Surrogate-model predictions

film of cubic TiW(100) [bcc (100)] on cubic CdTe(110) by ML-estimated r2SCAN+rVV10 (remark: this method failed a lab check: work of separation) -> work of separation per unit area 1.82 J/m²
film of L21 Co₂FeAl(110) on rhombohedral Ni₃Se₂(101̄1) by ML-estimated r2SCAN+rVV10 -> work of separation per unit area 2.12 J/m²
film of tetragonal TaMoN(001) on tetragonal CsAgO(110) by ML-estimated r2SCAN+rVV10 (remark: this method failed a lab check: work of separation) -> work of separation per unit area 0.82 J/m²
film of tetragonal HfH₂(101) on hexagonal Be(0001) by ML-estimated r2SCAN+rVV10 -> work of separation per unit area 2.71 J/m²
Zn(0001)–rock salt-structured MgO(001) interface by ML-estimated r2SCAN+rVV10 (remark: this method failed a lab check: a work of adhesion's change between two substrates) -> interface separation energy 0.51 J/m²
film of η′-Cu₆Sn₅(001) on tetragonal Cu₂ZnGeS₄(110) by ML-estimated r2SCAN+rVV10 (remark: this method failed a lab check: work of separation) -> work of separation per unit area 1.47 J/m²
film of cubic ZrN(100) on tetragonal XeIF₇(001) by ML-estimated r2SCAN+rVV10 (remark: this method failed a lab check: work of separation) -> work of separation per unit area 1.33 J/m²
film of hexagonal NbN(101̄0) on rhombohedral Bi₂Te₃(0001) by ML-estimated r2SCAN+rVV10 (remark: this method failed a lab check: work of separation) -> work of separation per unit area 0.34 J/m²
Pt(111)–SiO₂(111) (α-cristobalite type) interface by ML-estimated r2SCAN+rVV10 (remark: this method failed a lab check: a work of adhesion's change between two substrates) -> interface separation energy 0.67 J/m²
film of zinc-blende ZnTe(111)A on hexagonal Li₃P(101̄0) by ML-estimated r2SCAN+rVV10 -> work of separation per unit area 0.88 J/m²
film of α2-Ti₃Al(0001) on tetragonal Ba₂CaWO₆(101) by ML-estimated r2SCAN+rVV10 (remark: this method failed a lab check: work of separation) -> work of separation per unit area 1.65 J/m²
film of tetragonal Sn(101) on L21 Co₂FeGa(111) by ML-estimated r2SCAN+rVV10 -> work of separation per unit area 3.2 J/m²
film of cubic YZn(100) on NaCl-type NdSb(100) by ML-estimated r2SCAN+rVV10 -> work of separation per unit area 1.6 J/m²
film of hexagonal TiB₂(101̄1) on fcc Rh(111) by ML-estimated r2SCAN+rVV10 -> work of separation per unit area 4.72 J/m²
film of CsCl-type LiTl(110) on orthorhombic Ca₂Ge(001) by ML-estimated r2SCAN+rVV10 (remark: this method failed a lab check: work of separation) -> work of separation per unit area 0.94 J/m²
film of WC-type MoP(101̄0) on hexagonal PrBr₃(101̄0) by ML-estimated r2SCAN+rVV10 (remark: this method failed a lab check: work of separation) -> work of separation per unit area 0.24 J/m²
Pm-3m ScPd3(100) on Pnma CaZrO3(100) by ML-estimated r2SCAN+rVV10 (remark: this method failed a lab check: work of separation) -> work of separation per unit area 1.77 J/m²
P-4m2 Ga2AsP(001) [zincblende (100)] on I4/mmm Ba2HfS4(001) by ML-estimated r2SCAN+rVV10 -> work of separation per unit area 0.62 J/m²
Pnma IrGe(001) on Ccce AuSn4(110) by ML-estimated r2SCAN+rVV10 -> work of separation per unit area 1.99 J/m²
film of cubic YPt₃(100) on tetragonal Ba₂Nb₅O₉(001) by ML-estimated r2SCAN+rVV10 -> work of separation per unit area 2.58 J/m²
P63mc GaN(11-20) on Pnnm RuP2(010) by ML-estimated r2SCAN+rVV10 -> work of separation per unit area 2.21 J/m²
P63/mmc NiSb(10-10) on Fm-3m PrH2(111) by ML-estimated r2SCAN+rVV10 -> work of separation per unit area 1.42 J/m²
film of hexagonal Pt₂B(0001) on cubic YIr₂(110) by ML-estimated r2SCAN+rVV10 -> work of separation per unit area 3.72 J/m²
Pm-3m NiAl(110) on P63/mmc LaSeF(10-10) by ML-estimated r2SCAN+rVV10 (remark: this method failed a lab check: work of separation) -> work of separation per unit area 0.49 J/m²
film of orthorhombic Ru₄Si₃(001) on trigonal Rb₂PtC₂(101̄0) by ML-estimated r2SCAN+rVV10 (remark: this method failed a lab check: work of separation) -> work of separation per unit area 0.57 J/m²
film of orthorhombic NaAlF₄(010) on zinc-blende ZnTe(110) by ML-estimated r2SCAN+rVV10 -> work of separation per unit area 0.19 J/m²
film of trigonal Sb₂Te(0001) on fcc Pt(111) by ML-estimated r2SCAN+rVV10 -> work of separation per unit area 2.1 J/m²
film of cubic LuRh₂(111) on hexagonal LiO(0001) by ML-estimated r2SCAN+rVV10 (remark: this method failed a lab check: work of separation) -> work of separation per unit area 4.66 J/m²
film of cubic MgAu(111) on AlB2-type YSi₂(101̄1) by ML-estimated r2SCAN+rVV10 -> work of separation per unit area 1.71 J/m²
film of hexagonal TaSi₂(101̄1) on 1T-PtTe₂(0001) by ML-estimated r2SCAN+rVV10 -> work of separation per unit area 1.26 J/m²
film of hexagonal PtSn(101̄0) on cubic Li₂S(110) by ML-estimated r2SCAN+rVV10 (remark: this method failed a lab check: work of separation) -> work of separation per unit area 0.89 J/m²
film of hexagonal Ta₄AlC₃(0001) on monoclinic Co₂Al₉(101) by ML-estimated r2SCAN+rVV10 -> work of separation per unit area 4.29 J/m²